Surrogate-model predictions

crystal  space group  case  functional  remark  result
corundum (alumina)  -  defect pair of carbon substituting for aluminum and a lithium interstitial defect  surrogate HSE06  shallow levels aren't counted  triple acceptor level (−2/−3) above E_v 6.81 eV
indium phosphide  -  defect pair of aluminum substituting for indium and chlorine substituting for phosphorus  estimated HSE06  shallow levels aren't counted  donor level (+1/0) above E_v 1.08 eV
monoclinic zirconia  P2_1/c, monoclinic  defect pair of calcium substituting for zirconium and selenium substituting for oxygen  ML-predicted HSE06  shallow levels aren't counted  transition level (+2/0) above E_v 1.52 eV
ordered Hf0.5Zr0.5O2  Pc, monoclinic  defect pair of selenium substituting for oxygen and a carbon interstitial defect, an ordered alloy  ML-estimated HSE06  shallow levels aren't counted  transition level (+4/0) above E_v 3.05 eV
h-boron nitride  P6_3/mmc, hexagonal  defect pair of beryllium substituting for boron and sulfur substituting for nitrogen  ML-HSE06  shallow levels aren't counted  donor level (+1/0) above E_v 0.13 eV
aluminum nitride  -  defect pair of titanium substituting for aluminum and a sodium interstitial defect  ML-HSE06  shallow levels aren't counted  double donor level (+2/+1) above E_v 2.83 eV
bixbyite indium oxide  -  defect pair of copper substituting for indium and a fluorine interstitial defect  surrogate HSE06  shallow levels aren't counted  acceptor level (0/−1) above E_v 1.09 eV
α-quartz silica  -  defect pair of a silicon vacancy and a carbon interstitial defect  estimated HSE06  shallow levels aren't counted  donor level (+1/0) above E_v 3.17 eV
disilicon dinitride oxide  Cmc2_1, orthorhombic  defect pair of molybdenum substituting for silicon and phosphorus substituting for silicon  ML-estimated HSE06  shallow levels aren't counted  double donor level (+2/+1) above E_v 1.62 eV
β-silicon nitride  -  defect pair of sulfur substituting for nitrogen and a carbon interstitial defect  ML-estimated HSE06  shallow levels aren't counted  donor level (+1/0) above E_v 2.54 eV
4H-silicon carbide  -  defect pair of beryllium substituting for silicon and sulfur substituting for silicon  surrogate HSE06  shallow levels aren't counted  donor level (+1/0) above E_v 0.25 eV
antiferrodistortive strontium titanate  -  defect pair of arsenic substituting for strontium and scandium substituting for strontium  estimated HSE06  shallow levels aren't counted  acceptor level (0/−1) above E_v 3.36 eV